Within ML-r2SCAN, crystalline Nb₃Hf deposited on alumina, with 2 interfacial O atoms per nm² (remark: a learned potential made the glass) is found to have an ideal work of separation with unrelaxed surfaces of 2.71 J/m^2.
YZrAu₂(001) surface (space group Amm2) was studied in an ML model of the study of adsorption in HSE06+D4 (starting from r2SCAN+rVV10's structures), where its CO adsorption energy (HSE06+D4) equals -2.21 eV.